Estimates only: a machine-learned model predicted what each named method would give, and no value below is a calculation or measurement. Some random noise has been added.

Checked the surrogate HSE06 pair binding energy for a pair of adjacent defects in zircon, ZrSiO4 comprising Se substituting for O and the Sn_Zr substitutional defect (remark: all defects neutral) and got 0.6 eV.
Entry for an interstitial Hf atom attached to a dopant-vacancy complex of composition AsV in silicon (remark: all defects neutral): surrogate HSE06 interstitial trapping energy = about 3.5 eV.
For an extra Nb atom between lattice sites located at the SiGe(110)/NiSi boundary (remark: an idealized interface), the dopant segregation energy at the surrogate r2SCAN level of theory is about -2.0 eV.
Next is the Mn_Si substitutional defect adjacent to the B-on-Ge substitution in SiGe, ordered as zinc blende (the real alloy is random), where surrogate HSE06 puts the association energy (energy released on pairing, with all species neutral) at 0.2 eV.
The surrogate HSE06 number for the defect binding energy (pair and separate parts all uncharged, positive means bound) of Se on the O sublattice paired with a single O vacancy at nearest-neighbour distance in α-Al2O3 is 0.4 eV.
The table lists the surrogate r2SCAN+rVV10 work of separation for the interface between In(101) and C49-type ZrSi2(001) containing C at a coverage of 1/4 ML (remark: this method has passed no lab check, and failed one on pairs that react) as 1.1 J/m².
Using surrogate r2SCAN, we find that the interfacial segregation energy for one Ni atom in an interstitial position at the Si(001) face beneath a layer of ScNiSi (relaxed from COD 1523283) (remark: an idealized interface) is -1.6 eV.
The pair stabilization energy (energy saved by combining two neutral defects into a neutral complex) that surrogate HSE06 assigns to a pair of adjacent defects in rutile SnO2 comprising a vacancy left by a missing O atom and P occupying one O site is 2.24 eV.
For a single S atom replacing Si where Sc meets Si(001) (remark: an idealized interface), surrogate r2SCAN gives the interface segregation energy (lowest-energy interface site minus semiconductor bulk site) as -3.34 eV.
For a defect pair in crystalline InGaZnO4, with Ga and Zn ordered in rows with an interstitial Cr atom next to an interstitial Ta atom, the surrogate HSE06 neutral binding energy (referenced to the two isolated neutral defects, positive if pairing is favoured) is about 0.37 eV.
